Crystal & Symmetry & Theory & Mean sound speed [km/s] \\
\hline
orthorhombic NbCuB3 & No. 63 & ML-r²SCAN & 5.24 \\
orthorhombic GdFe3O6 & No. 62 & ML-r²SCAN & 4.05 \\